Surrogate-model predictions

crystal  symmetry  system  method  remark  result
CuAu-I ordered In0.5Ga0.5As  P-4m2, No. 115  (Y_In + Zn_Ga) complex, ordered alloy  ML-estimated DFT-HSE06  -  binding energy (positive if they attract) (Y_In(0) + Zn_Ga(-1) → Y_In–Zn_Ga(-1)) -0.02 eV
hexagonal La2O3  P-3m1  Al on La's site next to Cu on La's site  ML-estimated DFT-HSE06  shallow levels aren't counted  transition level above valence band (-2/-3) 5.04 eV
alpha-GaN  -  (Cd_Ga + C_i) complex  ML-DFT-HSE06  -  binding energy (positive if they attract) (Cd_Ga(-1) + C_i(+2) → Cd_Ga–C_i(+1)) 1.58 eV
rutile TiO2  P42/mnm  Fe on Ti's site next to Zn on Ti's site  ML-predicted DFT-HSE06  -  binding energy (positive if they attract) (Fe_Ti(-1) + Zn_Ti(-2) → Fe_Ti–Zn_Ti(-3)) -0.1 eV
monoclinic ZrO2  -  (Al_Zr + Ba_Zr) complex  surrogate DFT-HSE06  shallow levels aren't counted  transition level below conduction band (-1/-3) 2.96 eV
theta-Al2O3  C2/m, No. 12  (Si_Al + K_i) complex  estimated DFT-HSE06  shallow levels aren't counted  transition level below conduction band (+2/0) 1.29 eV
quartz (SiO2)  P3221, No. 154  (O_Si + K_i) complex  surrogate DFT-HSE06  -  binding energy (positive if they attract) (between neutral defects) 5.45 eV
beta-Si3N4  -  (C_N + Li_i) complex  ML-DFT-HSE06  -  binding energy (positive if they attract) (Fermi level at mid-gap) 1.08 eV
zinc-blende InP  F-43m, No. 216  (F_P + Mg_In) complex  ML-DFT-HSE06  -  binding energy (positive if they attract) (Fermi level at mid-gap) 1.19 eV
cubic BN  -  (Fe_B + Mn_B) complex  ML-estimated DFT-HSE06  -  binding energy (positive if they attract) (between neutral defects) 0.86 eV
4H-SiC  -  (As_Si + W_C) complex  ML-estimated DFT-HSE06  -  binding energy (positive if they attract) (As_Si(+1) + W_C(+1) → As_Si–W_C(+2)) 0 eV
rock-salt ZrN  -  vacancy-mediated calcium diffusion on the nitrogen sublattice  estimated DFT-r2SCAN  -  migration barrier 3.55 eV
monoclinic HfO2  P21/c, No. 14  (Se_O + Fe_i) complex  surrogate DFT-HSE06  shallow levels aren't counted  transition level above valence band (+7/+5) 0.56 eV
diamond cubic Si  Fd-3m  Ge on Si's site next to a vacancy of Si  estimated DFT-HSE06  -  binding energy (positive if they attract) (between neutral defects) 0.43 eV
cubic C  Fd-3m, No. 227  (As_C + Sb_C) complex  estimated DFT-HSE06  shallow levels aren't counted  transition level above valence band (+2/+1) 3.24 eV
sinoite (Si2N2O)  -  (V_N + K_i) complex  ML-predicted DFT-HSE06  -  binding energy (positive if they attract) (between neutral defects) 4.69 eV